Estimates for ideal, clean interfaces

estimated r2SCAN+rVV10 run on Ba2ZnBi2(010) (Ibam) covered by ZnGa2S4(100) (I-4) finished: W_sep = 0.6 J/m²
estimated r2SCAN+rVV10 run on GeO2(100) (P4_2/mnm) covered by Hf5Te4(110) (I4/m) (remark: this method failed a lab check: work of separation) finished: W_sep = 1.18 J/m²
estimated r2SCAN+rVV10 run on RbHoSe2(11-20) (R-3m) covered by PbTiO3(100) (P4mm) finished: W_sep = 0.92 J/m²
estimated r2SCAN+rVV10 run on CrB4(101) (Pnnm) covered by YbHg(100) (Pm-3m) finished: W_sep = 2.74 J/m²